Estimated by a model fitted to DFT

estimated r2SCAN+rVV10 gives a film of Pm-3m CuAu3(111) on Pcca BiGaO3(010) (remark: this method failed a lab check: work of separation) a work of separation of 0.54 J/m². estimated r2SCAN+rVV10 predicts that a film of P-3m1 NiTe2(0001) on P-3m1 MgBr2(0001) (remark: this method failed a lab check: work of separation) has a work of separation of 0.25 J/m².